| Compound | Symmetry | Case | Theory | Isotopically pure lattice thermal conductivity [W/(m K)] |
|---|---|---|---|---|
| HgBe4Te4Se | #82 | 300 K | ML-r²SCAN | 5.1 |